Estimates for ideal, clean interfaces

surrogate r2SCAN+rVV10 run on fcc Au(100) on a tetragonal LiOH(001) substrate (remark: this method failed a lab check: work of separation) finished: work of separation = 0.36 J/m²
surrogate r2SCAN+rVV10 run on Fm-3m Co2MnSn(110) on I4/mmm NbGa3(101) finished: work of separation = 3.1 J/m²
surrogate r2SCAN+rVV10 run on orthorhombic HfSi(001) on a β-Mo2N(101) substrate finished: work of separation = 3.94 J/m²
surrogate r2SCAN+rVV10 run on orthorhombic TiGe2(010) on a rhombohedral Y2C(0001) substrate finished: work of separation = 2.39 J/m²
surrogate r2SCAN+rVV10 run on C2/c LuNbO4(22-1) on P-3m1 SrMg2As2(0001) finished: work of separation = 0.95 J/m²
surrogate r2SCAN+rVV10 run on PuBr3-type DyCl3(010) on a rhombohedral Bi2Te3(0001) substrate finished: work of separation = 0.19 J/m²
surrogate r2SCAN+rVV10 run on tetragonal VNi3(001) on a TaN(10-10) [P-6m2] substrate finished: work of separation = 3.78 J/m²
surrogate r2SCAN+rVV10 run on P42/mnm V8N(100) on Im-3m Ta(100) finished: work of separation = 4.62 J/m²